crystalline NbAlN2 on amorphous HfO2 with 2 O/nm² between them
functional: ML-r2SCAN
remark: a learned potential made the glass
work of adhesion W_ad for rigid separation: 4.1 J m⁻²

AlP/In0.1875Al0.8125As0.1875Sb0.8125 on InAs(001)
functional: ML-HSE06+SOC
remark: this method failed a lab check
conduction band offset of In0.1875Al0.8125As0.1875Sb0.8125 with respect to AlP: 1.0 eV

CaMnO(SeO3) in P212121, No. 19, (001) surface, from the bulk band edges
functional: ML-HSE06
ionisation energy: 6.6 eV

glassy HfSrTiOx (Hf:Sr:Ti = 56:33:11)
functional: ML-r²SCAN with HSE06's shift
remark: a learned potential made the glass; this method failed a lab check
estimated Tauc gap: 4.7 eV

glassy Co–Ta–H (54 at.% Co, 22 at.% Ta and 24 at.% H, 2.020 g/cm3)
functional: ML-r2SCAN
remark: a learned potential made the glass
low-frequency dielectric constant: 16

LaCoO3(101) surface in Pnma, No. 62
functional: ML-r2SCAN
ionisation energy: 4.6 eV

Sc5Zr in Cm
functional: ML-HSE06
estimated VBM–CBM gap: 0.0 eV

KBa2BiF8 in I4/mmm, No. 139
functional: ML-r2SCAN
modulus of rigidity (G): 25 GPa